{"compound": "monolayer SnO on TiS2", "method": "ML-r²SCAN+rVV10 with HSE06 band edges", "remark": "this method failed a lab check", "Φ_Bn [eV]": 3.2}
{"compound": "1L MoSSe (Se side down) on a Ru (0001) electrode", "method": "ML-r²SCAN+rVV10 with HSE06 band edges", "remark": "this method failed a lab check", "Φ_Bn [eV]": 0.9}
{"compound": "1L BiOI on a Rh (110) electrode", "method": "ML-r²SCAN+rVV10 with HSE06 band edges", "remark": "this method failed a lab check", "Φ_Bn [eV]": -0.4}
{"compound": "1L ZrNCl on a Nb2CS2 electrode", "method": "ML-r²SCAN+rVV10 with HSE06 band edges", "remark": "this method failed a lab check", "Φ_Bn [eV]": 1.1}
{"compound": "1L Bi2Se3 on an AuAl2 (111) electrode", "method": "ML-r²SCAN+rVV10 with HSE06 band edges", "remark": "this method failed a lab check", "Φ_Bn [eV]": -0.9}
{"compound": "1L HfSe2 on a NiSi2 (110) electrode", "method": "ML-r²SCAN+rVV10 with HSE06 band edges", "remark": "this method failed a lab check", "Φ_Bn [eV]": 0.3}
{"compound": "1L WSSe (S side down) on an Au (111) electrode", "method": "ML-r²SCAN+rVV10 with HSE06 band edges", "remark": "this method failed a lab check", "Φ_Bn [eV]": 0.6}
{"compound": "1L SnS on a HfTe2 electrode", "method": "ML-r²SCAN+rVV10 with HSE06 band edges", "remark": "this method failed a lab check", "Φ_Bn [eV]": 1.7}
{"compound": "1L BiOBr on an Au (110) electrode", "method": "ML-r²SCAN+rVV10 with HSE06 band edges", "remark": "this method failed a lab check", "Φ_Bn [eV]": -0.3}
{"compound": "1L WSe2 on a Sc (0001) electrode", "method": "ML-r²SCAN+rVV10 with HSE06 band edges", "remark": "this method failed a lab check", "Φ_Bn [eV]": 0.7}
{"compound": "1L Bi2Te3 on a Fe (110) electrode", "method": "ML-r²SCAN+rVV10 with HSE06 band edges", "remark": "this method failed a lab check", "Φ_Bn [eV]": -0.7}
{"compound": "monolayer ZrNCl on ZrSiTe", "method": "ML-r²SCAN+rVV10 with HSE06 band edges", "remark": "this method failed a lab check", "Φ_Bn [eV]": 0.3}